ML-r2SCAN gives amorphous In64Hf23W13 oxide (remark: a learned potential made the glass) a DC dielectric constant of 17.5.
ML-r2SCAN predicts that amorphous Si19W13Te68 (remark: a learned potential made the glass) has a DC dielectric constant of 15.0.
ML-r2SCAN gives a-Si₀.₆₄Ti₀.₂₂P₀.₁₄O₀.₈₄₈N₀.₈₁₅ (remark: a learned potential made the glass) a DC dielectric constant of 9.2.
ML-r2SCAN predicts that amorphous 73.4ZrO₂-22.2Y₂O₃-4.4Al₂O₃ (mol%) (remark: a learned potential made the glass) has a DC dielectric constant of 21.2.
ML-r2SCAN predicts that a-Ba₇₄H₂₆ (2.319 g/cc) (remark: a learned potential made the glass) has a DC dielectric constant of 15.1.
ML-r2SCAN gives amorphous 67Ta₂O₅-33Na₂O (mol%) (remark: a learned potential made the glass) a DC dielectric constant of 15.6.
ML-r2SCAN gives amorphous 60.1SnO₂-27.3In₂O₃-12.6Ga₂O₃ (mol%) (remark: a learned potential made the glass) a DC dielectric constant of 14.9.
ML-r2SCAN predicts that amorphous Ti56Al30Lu14 oxide (remark: a learned potential made the glass) has a DC dielectric constant of 19.5.
ML-r2SCAN gives amorphous 78SiO₂-22HfO₂ (mol%) (remark: a learned potential made the glass) a DC dielectric constant of 5.51.
ML-r2SCAN predicts that amorphous Al40La30Si30 oxide (remark: a learned potential made the glass) has a DC dielectric constant of 11.6.
ML-r2SCAN predicts that amorphous 37Ga₂O₃-31.1In₂O₃-31.9SnO₂ (mol%) (remark: a learned potential made the glass) has a DC dielectric constant of 14.1.
ML-r2SCAN gives a-As₁₃Sn₆Se₈₁ (remark: a learned potential made the glass) a DC dielectric constant of 10.1.
ML-r2SCAN predicts that amorphous Zr66Ni34 oxide (remark: a learned potential made the glass) has a DC dielectric constant of 21.5.
ML-r2SCAN gives amorphous 46.8Bi₂O₃-36.7Ta₂O₅-16.5TiO₂ (mol%) (remark: a learned potential made the glass) a DC dielectric constant of 26.2.
ML-r2SCAN predicts that amorphous 51ZrO₂-49BaO (mol%) (remark: a learned potential made the glass) has a DC dielectric constant of 17.6.
ML-r2SCAN gives amorphous 67.8SiO₂-14.9Ga₂O₃-17.2BaO (mol%) (remark: a learned potential made the glass) a DC dielectric constant of 6.96.